Estimates, from a fitted model

Table. ML-estimated high-frequency permittivity.
HoFe3B4O12 | 4.02
Na2GeP2 | 6.6
KP2MnGa | 7.7
niobium cobalt lead oxide (Nb2CoPb3O9) | 6.0
calcium chromium sulfide (CaCr2S4) | 7.3
Bi4O12Sn3 | 5.01
lead tin selenide (Pb0.91Sn0.09Se) | 24.4
mercury beryllium arsenide (Hg0.8Be0.2As2) | 15.7